Estimated by a model fitted to DFT

P63/mmc Tb(10-11) on R-3m LiPb(10-11)
functional: surrogate r2SCAN+rVV10
W_sep: 2.16 J m-2

R-3c Ni3C(10-14) on P63/mmc Tb(10-11)
functional: surrogate r2SCAN+rVV10
W_sep: 4.44 J m-2

I-42m V3S(110) on Pm-3m TmIn3(110)
functional: surrogate r2SCAN+rVV10
W_sep: 2.1 J m-2

cubic HoTl(100)/tetragonal Nb5Te4(110) interface
functional: surrogate r2SCAN+rVV10
W_sep: 1.84 J m-2

Pm-3m YAg(100) on Fm-3m PbTe(100)
functional: surrogate r2SCAN+rVV10
remark: this method failed a lab check: work of separation
W_sep: 1.96 J m-2

fcc Cu(111)/hexagonal GaN(10-10) interface
functional: surrogate r2SCAN+rVV10
remark: this method failed a lab check: work of separation
W_sep: 1.99 J m-2

cubic LuMg(110)/β-Ta2N(0001) interface
functional: surrogate r2SCAN+rVV10
W_sep: 3.84 J m-2

B2 VTc(110)/trigonal Zr5Te6(10-11) interface
functional: surrogate r2SCAN+rVV10
W_sep: 2.14 J m-2

P63/mmc Ti(10-10) on P63/mmc Cr2AlC(0001)
functional: surrogate r2SCAN+rVV10
W_sep: 5.1 J m-2

Pnma Ir3Si4(100) on Pm-3m HoMg(100)
functional: surrogate r2SCAN+rVV10
W_sep: 3.82 J m-2

face-centered cubic Ni(100)/cubic NbN(100) interface
functional: surrogate r2SCAN+rVV10
W_sep: 2.89 J m-2

Fm-3m Cu(100) on P-31m CdAs2O6(10-10)
functional: surrogate r2SCAN+rVV10
remark: this method failed a lab check: work of separation
W_sep: 2.06 J m-2

TaN(11-20) [P-6m2]/cubic ScS(100) interface
functional: surrogate r2SCAN+rVV10
W_sep: 2.09 J m-2

tetragonal FePt(101)/tetragonal MnAl(001) interface
functional: surrogate r2SCAN+rVV10
W_sep: 4.13 J m-2

orthorhombic Pd2B(101)/orthorhombic Cu3Ge(100) interface
functional: surrogate r2SCAN+rVV10
W_sep: 2.5 J m-2

L12 NbIr3(111)/hexagonal Ta2GaC(0001) interface
functional: surrogate r2SCAN+rVV10
W_sep: 5.94 J m-2